At the ML-r2SCAN with HSE06 band edges level, interstitial S in barium calcium zinc sulfide BaCa2ZnS4 [Cmcm, #63] (at the chemical potential limit most favorable to the defect) (remark: further charges may be stable) shows a defect formation energy at the valence band maximum (q = +2) of 0.6 eV.
At the ML-r2SCAN with HSE06 band edges level, a Zr vacancy in thorium zirconium nitride ThZr2N4 [Fd-3m, #227] (at the chemical potential limit most favorable to the defect) (remark: further charges may be stable) shows a defect formation energy at the valence band maximum (q = +2) of 5.1 eV.
At the ML-r2SCAN with HSE06 band edges level, Te vacancy in AgAlTe2 [I-42d] (in the growth that favours it most) (remark: further charges may be stable) shows a defect formation energy at the valence band maximum (q = +2) of 1.7 eV.
At the ML-r2SCAN with HSE06 band edges level, interstitial Se in potassium aluminum silver selenide K2Al3AgSe6 [I-42d, #122] (at the chemical potential limit most favorable to the defect) (remark: further charges may be stable) shows a defect formation energy at the valence band maximum (q = +2) of 0.5 eV.
According to ML-r2SCAN with HSE06 band edges, C on the Sb site in half-Heusler TaRuSb (at the chemical potential limit most favorable to the defect) (remark: further charges may be stable) has a defect formation energy at the valence band maximum (q = +2) of 5.6 eV.
At the ML-r2SCAN+rVV10 with HSE06 band edges level, Mn on the Mg site in strontium magnesium bismuth antimonide Sr2MgBiSb [Cmc21, #36] (at the chemical potential limit most favorable to the defect) (remark: further charges may be stable) shows a defect formation energy at the valence band maximum (q = +2) of 0.9 eV.
According to ML-r2SCAN+rVV10 with HSE06 band edges, an As vacancy in strontium calcium arsenide Sr2CaAs2 [Ibam, #72] (at the chemical potential limit most favorable to the defect) (remark: further charges may be stable) has a defect formation energy at the valence band maximum (q = +2) of -0.4 eV.
At the ML-r2SCAN with HSE06 band edges level, Mn on the Mg site in calcium magnesium oxide Ca25Mg7O32 [Fmmm, #69] (at the chemical potential limit most favorable to the defect) (remark: further charges may be stable) shows a defect formation energy at the valence band maximum (q = +2) of -4.4 eV.